Calculated results with some random noise added

| formula | symmetry | system | method | remark | result |
|---|---|---|---|---|---|
| silicon | - | nearest-neighbor pair of a H atom at an interstitial site and Au on the Si site | approximate HSE06 | - | fixed-charge binding energy for Au_Si(-1) + H_i(+1) → Au_Si–H_i(0) 1.29 eV |
| theta-Al2O3 | C2/m | Ga substituting for Al in the first coordination shell of the N-on-O substitution | approximate HSE06 | - | binding energy of the complex formed via Ga_Al(0) + N_O(+3) → Ga_Al–N_O(+3) -0.5 eV |
| wurtzite BeO | P63mc | beryllium vacancy paired with the oxygen vacancy | approximate HSE06 | - | charge-neutral pair binding energy 7.44 eV |
| wurtzite GaN | - | substitutional Li on the Ga sublattice next to a Mg atom occupying a Ga site | approximate HSE06 | the host may rearrange around Li_Ga–Mg_Ga(0) | binding energy, neutral complex from neutral partners 1.17 eV |